Estimated by a model fitted to DFT

A defect pair of an Ag-on-Si substitution and a vanadium-on-C substitution in 4H-SiC was studied in ML-HSE06, where its complex binding energy ((Ag_Si–vanadium_C)^-2 from Ag_Si^-2 + vanadium_C^0, positive = bound) equals 2.33 eV. Within ML-HSE06, the C_O-Na_i complex in polar orthorhombic HfO2 (Pca21) is found to have a E_B (neutral) of 3.14 eV. Within surrogate HSE06, a complex of C at an O site and a Li_i interstitial in α-Al2O3 is found to have a binding energy (positive if they attract) (between neutral defects) of 5.37 eV. A Cu interstitial beside substitutional Zn on the Ga sublattice in α-GaN was studied in ML-HSE06, where its energy lowering upon pairing, Zn_Ga(-1) + Cu_i(+1) → Zn_Ga–Cu_i(0) equals 0.93 eV.